# A fitted model's guesses for possibly hypothetical materials (not first-principles results)

Crystal  Space group  Theory  Result
junction between AlAs and Al₀.₁₂₅In₀.₈₇₅P, coherently strained to (110)-oriented GaAs  -  ML-HSE06+SOC  estimated band gap of In₀.₈₇₅Al₀.₁₂₅P 1.7 eV
ScMg4Pt2  P1  ML-r²SCAN  total DOS at the Fermi energy calculated with SOC 0.47 per eV per atom
orthorhombic Pt₃Co₄Mo₂  Pbam  ML-r²SCAN  spectral width of the indefinite-permittivity range 0.00 eV
SrPt2Al2  I4/mmm  ML-r²SCAN  E_form (SOC) -1.0 eV per atom